Output of a DFT surrogate for known or invented materials:

| compound | space group | case | method | remark | result |
|---|---|---|---|---|---|
| Mg4Os3Ag | Cmmm | (010) surface | ML-DFT (r2SCAN) | - | work function 3.74 eV |
| Hf9Mo4As | P63/mmc | - | ML-hybrid DFT (HSE06) | - | predicted band gap 0.00 eV |
| RuAl(110) on LaOCl(001) (matlockite structure) | - | - | ML-r2SCAN+rVV10 with HSE06 band edges | - | electron barrier 1.74 eV |
| In0.5Al0.0625Ga0.4375As–GaAs0.75Sb0.25 heterointerface on InP(001) | - | - | ML-HSE06+SOC | this method failed a lab check | electron barrier from the first layer into the second 0.19 eV |